Task: estimate the ML-HSE06 hybrid DFT result for Ge on P's site in Ba2MgGa2P4 (C2/m) (remark: further charges may be stable).
Answer: trap level Et − Ev (+/0) 0.18 eV

Task: estimate the ML-HSE06 hybrid DFT result for niobium substituting for titanium in orthorhombic Ti₃Sn₇O₂₀ (Cmmm) (remark: further charges may be stable).
Answer: trap level Et − Ev (+/0) 2.94 eV

Task: estimate the ML-r2SCAN with HSE06 band edges result for In on Ga's site in GaThTe3 (R-3) (remark: further charges may be stable).
Answer: trap level Et − Ev (+/0) 0.37 eV

Q: What does ML-HSE06 hybrid DFT give for the antimony self-interstitial in rhombohedral K₄CdSbP (R3m) (remark: further charges may be stable)?
A: The trap level Et − Ev (+/0) is 0.49 eV.